Surrogate-model predictions for possibly hypothetical materials:

[ML-r2SCAN+rVV10] a-As13Ge17S60Sb10 (remark: a learned potential made the glass): mean coordination number = 3
[ML-DFT-r2SCAN] amorphous Fe66Co16P18 (remark: a learned potential made the glass): mean coordination number = 12
[ML-r2SCAN+rVV10] a-Si0.57C0.28N0.15 (density 2.745 g/cm³) (remark: a learned potential made the glass; the potential biases the coordination): mean coordination number = 4
[ML-r2SCAN+rVV10] amorphous Si35Sb16Se49 (remark: a learned potential made the glass): mean coordination number = 3
[ML-r2SCAN+rVV10] a-Ag23C33H29N15 (density 2.327 g/cm³) (remark: a learned potential made the glass; the potential biases the coordination): mean coordination number = 4
[ML-DFT-r2SCAN] a-P44Y56 (remark: a learned potential made the glass): mean coordination number = 9
[ML-DFT-r2SCAN] amorphous Zr52As18Ti21Ni9 (remark: a learned potential made the glass): mean coordination number = 12
[ML-r2SCAN+rVV10] a-Al9Ge50Se20Te21 (remark: a learned potential made the glass): mean coordination number = 3
[ML-r2SCAN+rVV10] a-Ge15Si39Te46 (remark: a learned potential made the glass): mean coordination number = 3
[ML-r2SCAN+rVV10] a-As49S36Se15 (remark: a learned potential made the glass): mean coordination number = 2
[ML-r2SCAN+rVV10] a-C0.52Si0.31H0.17 (density 2.325 g/cm³) (remark: a learned potential made the glass; the potential biases the coordination): mean coordination number = 4
[ML-DFT-r2SCAN] B23Fe29Nb8Ni40 metallic glass (remark: a learned potential made the glass): mean coordination number = 12
[ML-DFT-r2SCAN] amorphous W52B26Al6Ir16 (remark: a learned potential made the glass): mean coordination number = 12
[ML-r2SCAN+rVV10] a-C7N5O7Si81 (density 2.313 g/cm³) (remark: a learned potential made the glass; the potential biases the coordination): mean coordination number = 4
[ML-r2SCAN+rVV10] a-Si0.58H0.42 (density 1.868 g/cm³) (remark: a learned potential made the glass; the potential biases the coordination): mean coordination number = 4
[ML-r2SCAN+rVV10] a-Pb52Te48 (remark: a learned potential made the glass): mean coordination number = 4
[ML-r2SCAN+rVV10] amorphous Si34P6In60 (remark: a learned potential made the glass): mean coordination number = 6
[ML-r2SCAN+rVV10] a-C0.76H0.24 (density 1.752 g/cm³) (remark: a learned potential made the glass; the potential biases the coordination): mean coordination number = 3
[ML-r2SCAN+rVV10] amorphous Nb7Te93 (remark: a learned potential made the glass): mean coordination number = 3
[ML-r2SCAN+rVV10] a-Ge24Sb14Se62 (remark: a learned potential made the glass): mean coordination number = 3
[ML-DFT-r2SCAN] Co28Cu34P24Ta14 metallic glass (remark: a learned potential made the glass): mean coordination number = 11
[ML-DFT-r2SCAN] amorphous B65Co23Hf12 (remark: a learned potential made the glass): mean coordination number = 10
[ML-DFT-r2SCAN] B13Fe71Hf16 metallic glass (remark: a learned potential made the glass): mean coordination number = 12
[ML-r2SCAN+rVV10] a-Ge41La30Se29 (remark: a learned potential made the glass): mean coordination number = 6
[ML-r2SCAN+rVV10] a-As17Ge4In16Te63 (remark: a learned potential made the glass): mean coordination number = 3
[ML-DFT-r2SCAN] Mg19Si36Zr45 metallic glass (remark: a learned potential made the glass): mean coordination number = 12
[ML-DFT-r2SCAN] a-B74Ta18Zr8 (remark: a learned potential made the glass): mean coordination number = 10
[ML-r2SCAN+rVV10] a-Ga18Ge8S74 (remark: a learned potential made the glass): mean coordination number = 3
[ML-r2SCAN+rVV10] a-Ga39Ge29Te32 (remark: a learned potential made the glass): mean coordination number = 4
[ML-DFT-r2SCAN] B29Ta30Ti29W12 metallic glass (remark: a learned potential made the glass): mean coordination number = 12
[ML-r2SCAN+rVV10] a-Ga26Ge5Sb8Se61 (remark: a learned potential made the glass): mean coordination number = 3
[ML-r2SCAN+rVV10] a-Ge25Sb24Se51 (remark: a learned potential made the glass): mean coordination number = 3